All values below are estimates from a machine-learned model of what the named method would give, not calculations or measurements. Some random noise has been added.

Next is Ptᵢ–Ca_Ge in α-germanium, where ML-estimated hybrid DFT (HSE06) puts the binding energy (positive if they attract) (between neutral defects) at 1.8 eV.
The ML-estimated hybrid DFT (HSE06) result for the binding energy (positive if they attract) (between neutral defects) of a Mo interstitial defect paired with Zr at a substitutional site in silicon-I is 1.4 eV.
If ML-estimated hybrid DFT (HSE06) is used for a vacancy whose nearest neighbours include three Be and one P in elemental silicon (remark: all defects neutral), the resulting overall binding energy is 6.50 eV.
For interstitial Co next to interstitial S in zinc-blende SiGe (F-43m, an ordered alloy), the ML-estimated hybrid DFT (HSE06) pairing energy (energy released on pairing) for neutral defects is 1.5 eV.
If ML-estimated hybrid DFT (HSE06) is used for N on Si's site next to interstitial Cr in zinc-blende SiGe (F-43m, an ordered alloy), the resulting binding energy (neutral pair from neutral constituents, > 0 is attractive) is 2.74 eV.
In the case of the Zn–Re complex (Zn(Ge)–Re(Ge)) in Ge (germanium), the binding energy of the complex (positive means attraction) for neutral defects from ML-estimated hybrid DFT (HSE06) is 0.2 eV.
For the Re–Ca complex (ReSi–CaGe) in zinc-blende Si0.5Ge0.5 (chemically ordered alloy), ML-estimated hybrid DFT (HSE06) gives the binding energy (positive = bound) for neutral defects as 2.34 eV.
ML-estimated hybrid DFT (HSE06) predicts the trapping energy (energy released when the neutral cluster binds one more neutral interstitial) for the dopant-decorated vacancy Zn2V in diamond cubic Si (No. 227) with interstitial zirconium attached to be 2.7 eV.
Modelling the selenium–niobium complex (Se_Si–Nb_i) in diamond cubic Si (Fd-3m, cubic) with ML-estimated hybrid DFT (HSE06), one finds that the complex binding energy for neutral pair from neutral constituents (energy cost of separating the pair) is about 1.0 eV.
For a system consisting of a pair made of a gallium-on-silicon substitution and a sodium-on-silicon substitution in zinc-blende SiGe (an ordered alloy), the ML-estimated hybrid DFT (HSE06) pair binding energy (neutral defects, energy released on pairing) is about 0.9 eV.
For a dopant-vacancy complex of composition Zn2V in Si-I (remark: all defects neutral), the ML-estimated hybrid DFT (HSE06) total cluster binding energy is 3.7 eV.
Evaluating the E_bind (neutral pair from neutral constituents, isolated defects minus complex) for the complex formed by a cadmium-for-silicon substitution and a vanadium-for-silicon substitution in zincblende Si₀.₅Ge₀.₅ (an ordered alloy) with ML-estimated hybrid DFT (HSE06) gives about 1.2 eV.
The ML-estimated hybrid DFT (HSE06) data give the incremental binding energy (separate cluster and interstitial minus the combined complex, all neutral) for the hafnium interstitial held at a vacancy with two Si on neighbouring lattice sites in Ge (germanium) as 3.3 eV.
The ML-estimated hybrid DFT (HSE06) number for the association energy (neutral defects, isolated defects minus complex) of the Bi<sub>Ge</sub>-V<sub>Si</sub> complex in zinc-blende SiGe (ordered alloy) is about 1.94 eV.
According to ML-estimated hybrid DFT (HSE06), the binding energy (energy released on pairing) for neutral pair from neutral constituents for Au on Ge's site next to interstitial vanadium in diamond-cubic Ge (Fd-3m) equals about 1.7 eV.
The interstitial binding energy (relative to the existing neutral cluster and a distant neutral interstitial, positive if bound) that ML-estimated hybrid DFT (HSE06) assigns to an extra tungsten atom between lattice sites attached to a single P2V defect in elemental silicon is about 3.2 eV.
If ML-estimated hybrid DFT (HSE06) is used for a complex of one vacancy and two S on adjoining lattice sites in Ge (germanium) with iron at an interstitial site attached, the resulting incremental binding energy (separate cluster and interstitial minus the combined complex, all neutral) is 3.2 eV.
